# Learned estimates of DFT results for materials that may not exist (not first-principles results)

CoY₃(PO₄)₄ [Cm] / ML-r2SCAN meta-GGA / effective mass of holes 9.3 m_0
a-Al₀.₆₁Si₀.₂Ba₀.₁₁Sc₀.₀₈O₁.₅₄₅ / ML-r²SCAN with HSE06's shift (remark: a learned potential made the glass; this method failed a lab check) / predicted Tauc band gap 6.12 eV
Ag host with In solute at T = 900 K / ML-r2SCAN meta-GGA / grain boundary segregation free energy -0.11 eV
TlMnGaF₆ [P312] / ML-r²SCAN+U / me* 0.64 m_0
InP(110)/trigonal Si₃N₄(10-10) / ML-r²SCAN+rVV10 with HSE06 band edges / valence-band offset (film minus the substrate) 1.14 eV
ZnO(0001)/NbRh interface / ML-r²SCAN with HSE06 band edges (remark: this method failed a lab check) / Schottky barrier Φn -0.55 eV
Y3MgSn2 [P-31m] / ML-r2SCAN meta-GGA / shear modulus 35.6 GPa
ScIn₃S₆ [P-31c] / ML-r²SCAN+rVV10, averaged at 300 K / average hole effective mass 1.50 m_0
strontium tantalum oxynitride (SrTaO₂N) [P-1] / ML-r²SCAN and HSE06 / high-frequency relative permittivity 5.31
HfS₂ monolayer/Tl(10-10) interface / ML-r²SCAN+rVV10 with HSE06 band edges (remark: this method failed a lab check) / Schottky barrier Φn 0.24 eV
SrInN [P4/nmm] / ML-r2SCAN meta-GGA / electron-phonon resistivity at 300 K 24.0 uOhm cm
Mg2HfSe4 [Pnma] / ML-r2SCAN meta-GGA / high-frequency dielectric constant ε∞ (r2SCAN) 6.77
In₀.₉₃₇₅Al₀.₀₆₂₅As₀.₉₃₇₅Sb₀.₀₆₂₅/MgS₀.₁₂₅Se₀.₃₁₂₅Te₀.₅₆₂₅ heterojunction, strained to AlAs₀.₂₅Sb₀.₇₅ (110) / ML-HSE06 with spin–orbit coupling (remark: this method failed a lab check) / valence-band offset (first layer minus the second layer) 1.05 eV
Cu₃NbTe₄ [P-43m], scandium dopant on a copper site / ML-HSE06 hybrid DFT (remark: further charges may be stable) / (0/+1) donor level above the valence band 0.97 eV
Nb₂W₃Mo [Imma], (013) face / ML-r2SCAN meta-GGA / WF 3.97 eV
Ge₃Bi₄Te₁₆Pb₇ [P-3m1] / ML-r²SCAN+rVV10 (remark: without LO-TO splitting) / top zone-centre optical mode 167 cm^-1